Machine-learning estimates, not calculations

compound, space group, system, functional, complex binding energy with E_F at the valence band's top [eV]
zinc-blende GaAs, F-43m, nearest-neighbor pair of O substituting for As and Na at a Ga site, ML-HSE06, 1.69